Machine-learning estimates, not calculations

Task: estimate the surrogate r2SCAN+rVV10 result for YRh$_2$ (100) [Fd-3m] covered by Tc (10-10) [P6$_3$/mmc].
Answer: work of separation 3.76 J/m²

Q: What does surrogate r2SCAN+rVV10 give for HfIr$_3$ (111) [Pm-3m] covered by Ag (111) [Fm-3m]?
A: The work of separation is 3.31 J/m².

Task: estimate the surrogate r2SCAN+rVV10 result for I4/mcm Mo5Ge3(100) on I4/mmm Ca4Bi2O(001) (remark: this method failed a lab check: work of separation).
Answer: work of separation 1.32 J/m²

Q: What does surrogate r2SCAN+rVV10 give for RbDyO$_2$ (10-14) [R-3m] covered by Ba$_2$ZnO$_3$ (001) [C2/c]?
A: The work of separation is 0.82 J/m².